# Surrogate-model predictions for possibly hypothetical materials

SrLi2Se4 [I41/a]
functional: ML-r²SCANh
static ε_r: 12.2

tetragonal YbBi2O4Cl [P4/mmm], Mg atom occupying an Yb lattice site (Mg_{Yb}), in the growth that favours it most
functional: ML-r²SCAN with HSE06 band edges
remark: further charges may be stable
formation energy (E_F = E_g/2): 1.21 eV

trigonal K2GeF6, N atom occupying a Ge lattice site (N_{Ge}), in the growth that favours it most
functional: ML-r²SCAN with HSE06 band edges
remark: further charges may be stable
formation energy (E_F = E_g/2): 4.56 eV

tetragonal Al15PdRh12Au5 [P-421c]
functional: ML-DFT-r2SCAN
formation energy: -0.87 eV atom⁻¹

Fe(110) bonded to W2C(111)
functional: ML-r²SCAN+rVV10
remark: this method failed a lab check
separation work: 4.03 J/m2

tetragonal HfO2(100) on top of trigonal MgI2(0001)
functional: ML-r²SCAN+rVV10
remark: this method failed a lab check
ideal work of separation (W_sep): 0.37 J/m2

P34Sb26Si24Te16 glass
functional: ML-r²SCAN+rVV10
remark: a learned potential made the glass
mass density: 4.36 g/cm3

monoclinic Sr4ScMoO8 [P2/m]
functional: ML-r²SCAN+U
hole effective mass: 5.4 m0

orthorhombic Hf3Ta2B6 [Cmmm]
functional: ML-DFT-r2SCAN
predicted band gap: 0.00 eV

Ba2CuAg [R3m]
functional: ML-DFT-HSE06
predicted band gap: 0.00 eV

Al0.49Hf0.33La0.18O1.36N0.2 glass
functional: ML-r²SCAN+rVV10
remark: a learned potential made the glass
energy of formation from the elements: -3.22 eV atom⁻¹

orthorhombic Ac4CuGa3 (100) surface [Amm2]
functional: ML-DFT-PBEsol
vacuum work function: 2.61 eV